## monoclinic ytterbium oxyhydroxide (P21/m, No. 11)
ML-DFT (r2SCAN) results
conduction-band effective mass: 28 m_0

## B3H24C28Se2O10 (P-1)
ML-r2SCAN+rVV10 results
conduction-band effective mass: 6 m_0